Formula & Symmetry & Functional & Bulk modulus [GPa] \\
\hline
hexagonal AgZnSi & P-6m2 & ML-DFT-r2SCAN & 93 \\
Sb3S4 & C2/m & ML-r2SCAN+rVV10 & 29.8 \\